Approximate values: calculated results with some random noise added.

We report the approximate HSE06 charge-state transition level (3+/1+) referenced to the VBM for a defect pair of a vacant selenium site and substitutional aluminum on the zinc site (Va_{Se}–Al_{Zn}) in ZnSe as about 0.70 eV.
For P on Ge's site next to P on Ge's site in diamond-cubic Ge (Fd-3m), the association energy (Fermi energy at the conduction band edge, isolated defects minus complex) expected from approximate HSE06 is about -0.16 eV.
Note that the approximate HSE06 association energy (neutral pair from neutral constituents, isolated defects minus complex) for a defect pair of substitutional silicon on the arsenic site and substitutional indium on the gallium site (Si_{As}–In_{Ga}) in GaAs (remark: In_Ga–Si_As(0) may not be converged) is 0.37 eV.
Question: For substitutional Sc on the Al or Ga site at the Al0.25Ga0.75As/GaAs(001) heterointerface (1.56×10¹⁴ cm⁻²), what is the segregation energy E_seg from the GaAs interior in approximate HSE06? Answer: -0.1 eV.
When H migration by the interstitial mechanism in La2O3 (P-3m1, hexagonal, charge +1) is treated with approximate r2SCAN, the migration energy barrier Em parallel to the (0 0 1) plane is 0.06 eV.
In the approximate r2SCAN+rVV10 with HSE06 band edges description of P-4m2 Ga2AsP(100) [zincblende (110)] on Fm-3m CaS(100), the conduction band offset of Ga2AsP with respect to CaS is -0.9 eV.
Q: What is the approximate r2SCAN minimum energy found with respect to the nearest pair for charge -4 and defect–defect distance 4.17 Å for a defect pair of substitutional strontium on the hafnium site and substitutional carbon on the oxygen site (Sr_{Hf}–C_{O}) in monoclinic HfZrO4 (#7, ordered alloy)? A: about -0.90 eV.
Note that the approximate r2SCAN association energy (Zn_{Al}^{1-} + Va_{Al}^{3-} → (Zn_{Al}–Va_{Al})^{4-}, isolated defects minus complex) for a defect pair of a vacant aluminum site and substitutional zinc on the aluminum site (Va_{Al}–Zn_{Al}) in AlN (remark: Zn_Al–v_Al(-4) may not be converged; Zn_Al–v_Al can rearrange into a lower defect; v_Al can rearrange into a lower defect) is about -1.36 eV.
Turning to the diamond(100)–Ag3Sn interface (remark: this method failed its lab check), the approximate r2SCAN with HSE06 band edges Ec − EF at the interface amounts to 3.90 eV.
The approximate HSE06 + SOC functional places the valence band offset of AlSb with respect to GaAs0.3125Sb0.6875 for the AlSb/GaSb0.6875As0.3125 heterojunction, pseudomorphic on InAs(001) at -0.4 eV.
Approximate HSE06 predicts the association energy (neutral pair from neutral constituents, isolated defects minus complex) for Ga on Al's site next to interstitial H in θ-Al2O3 (C2/m) to be -0.02 eV.
Estimated valence band offset of MoTe2 with respect to PtTeSe for PtTeSe on MoTe2 (remark: this method failed a lab check: barrier for holes) (approximate r2SCAN+rVV10 with HSE06 band edges): about 0.34 eV.
Next is vacancy-assisted diffusion of substitutional magnesium on titanium sites in tetragonal TiO2 (#141, anatase, net charge -6) (remark: The guest and the vacancy have formal charges of one sign, so they may repel, and be kept together only by the definition), where approximate r2SCAN puts the upper bound on the 3D migration barrier at 2.3 eV.
Applied to vacancy-assisted diffusion of substitutional silicon on aluminum sites in rhombohedral Al2O3 (#167, corundum, doubly negative), approximate HSE06 gives the maximum saddle-point energy of jumps in which the solute moves as about 1.93 eV.
Method: approximate HSE06; property: metastable charge-state transition level (0/1−) referenced to the VBM; structure: a defect pair of a vacant gallium site and substitutional tin on the indium site (Va_{Ga}–Sn_{In}) in monoclinic InGaZnO4 (#10, ordered alloy); value: 1.46 eV.
The entry for Sb for Si in plane 4 (site 3, with 4 Si as neighbours) at a contact of amorphous Ti0.50Si0.50 on Si, sample 7 records the approximate HSE06 + SOC E_seg relative to the bulk as about -0.56 eV.
